Estimates, from a fitted model

Columns: ML-estimated a-axis lattice constant [Å]; ML-estimated Debye characteristic temperature [K]; ML-estimated bulk modulus B [GPa]
SmScGe (I4/mmm, #139): 4.25 310 70
CrAgHgSe3 (F-43m, #216): 8.1 160 61
CuIn2OTi3 (Fd-3m, #227): 11.3 340 135
P63/mmc Ta0.9Mn2.1: 5.18 380 179
Fm-3m GdCr0.03S0.98O0.015: 6.4 270 101
Mo0.25Ta0.75Te2 (P6_3/mmc, #194): 4.28 160 40.6
CsMg4As3 (R-3m, #166): 4.40 280 31.3
P63/mmc Ca2Mn2Sb2O: 4.37 280 52